Zr3Sn (Cmcm), (010) surface | ML-r2SCAN+rVV10 | surface energy 1.6 J/m^2
FeTeSe₂ (R3̄m) | ML-r2SCAN | formation energy from the elements -0.1 eV/atom